Estimates, from a fitted model

For each compound: ML-estimated optical dielectric constant; ML-estimated thermal conductivity [W/(cm K)]; ML-estimated volume modulus [gigapascals]; ML-estimated heat of formation [eV per atom]
strontium lithium nitride (SrLiN), 5.5, 0.034, 60, -0.60
cadmium zinc arsenide (Cd0.92Zn0.08As2), 11.1, 0.018, 45.8, -0.09
MnAl2Te4, 7.0, 0.026, 32.7, -0.60
europium indium nitride (Eu3In2N4), 9.9, 0.053, 108, -0.88
AuScSe3, 10.3, 0.014, 39.3, -0.91
Y1.84Sc0.16O3, 3.57, 0.078, 150, -3.94
Bi2S2.9Zn0.1, 12.6, 0.0073, 38.5, -0.33
P21/c Br6C6, 3.59, 0.026, 12.0, 0.09
Cl2CuO2Zn2, 3.85, 0.033, 53, -1.42
F2K4Te, 2.90, 0.013, 24.4, -2.17
manganese lead selenide (MnPbSe2), 12.0, 0.010, 45.5, -0.63
GdGeO3, 3.99, 0.053, 132, -2.87
Ag4Er2Ge2Hg2S11, 6.6, 0.0048, 53, -0.75
LiO5P2, 2.47, 0.029, 42.5, -2.44
I2Xe, 7.1, 0.010, 7.9, 0.01
PbZr0.8Ti0.2O3, 5.5, 0.013, 107, -2.66